compound, space group, case, theory, remark, result
amorphous P40Al28Si26Ba6 oxide, -, -, ML-r2SCAN+rVV10, a learned potential made the glass, average coordination number of the cations 4.30
ZnMoO4, I-4, -, ML-r²SCAN, -, elastic modulus c13 3 GPa
MgAl2SeS3, P1, -, ML-r2SCAN+rVV10, -, predicted direct band gap 3.72 eV
TmPd6Bi, P4/mmm, -, ML-r²SCAN, -, ρ0λ along the best axis 26.0 ×10⁻¹⁶ Ω m²
Sr2ScPt4Ga3 intermetallic, P-4m2, -, ML-r²SCAN, -, LSPR quality factor −ε′/ε″ (λ = 633 nm) 0.43
Cu3VS4, P-43m, Mn on Cu's site, ML-HSE06, further charges may be stable, (-1/0) charge transition level below the CBM 0.48 eV
Sc6Co5Zn intermetallic, Cmmm, -, ML-r²SCAN, -, reflectivity at the dip wavelength 42.1 %
MnCo2Rh6 intermetallic, P-31m, -, ML-r²SCAN, -, hyperbolic bandwidth 0.000 eV
CaCoRuO6 (calcium cobalt ruthenium oxide), P312, -, ML-PBEsol+U, -, electronic polarizability volume 20.7 Å³ per formula unit
Cs2NaRhBr6, P-3m1, -, ML-r2SCAN + spin-orbit coupling, -, spin-splitting energy ΔE (CB) 0.0 meV
Ti21Al14CoNiSn7, P-4m2, -, ML-r²SCAN, -, density of states at the Fermi level 0.584 per eV per atom
K2TlPaSe4 (potassium thallium protactinium selenide), P2/m, -, ML-r2SCAN+rVV10, -, cohesive energy (E_coh) 4.11 eV/atom
BaIr2O6 (barium iridium oxide), P-31m, -, ML-r²SCAN, -, minimum lattice thermal conductivity κ_min 0.782 W/m·K
Ir (001) on top of B-terminated VB2 (0001), -, -, ML-r2SCAN+rVV10, this method failed a lab check, work of adhesion Wad (at most 2γ_metal) 5.2 J/m2
C16H6O8Zn2, C2/c, -, ML-r2SCAN+rVV10, -, first-order pressure coefficient of the electronic gap -88 meV/GPa
LaIr3Ge2 (lanthanum iridium germanide), P6/mmm, -, ML-r²SCAN, -, elastic modulus c13 137 GPa
Nb2V3B3, P63/mmc, -, ML-r²SCAN, -, universal elastic anisotropy index 0.090
Lu6Fe2CuAs9Rh12, P4/m, -, ML-r²SCAN, -, lowest plasmon frequency 18.6 eV
Ba4SnP4 (barium tin phosphide), P42/nmc, -, ML-r2SCAN+rVV10, -, elastic modulus c13 26 GPa
BaBe2(PO4)2, P-3m1, -, ML-r2SCAN + spin-orbit coupling, -, r²SCAN bandgap including SOC 6.27 eV
La4HfCoCu2Sn3, P-3m1, -, ML-r²SCAN, -, hyperbolic bandwidth 0.000 eV
ZnCrS4 (zinc chromium sulfide), P2/m, -, ML-r2SCAN+rVV10, -, spin polarization at EF 46 %
Ni15GaGe4, P4/mmm, -, ML-r²SCAN, -, ρλ along the worst axis 45.0 ×10⁻¹⁶ Ω m²
Y10Ta2Ti4MoC6, F-43m, -, ML-r²SCAN, -, intensity reflection coefficient at 650 nm 47.1 %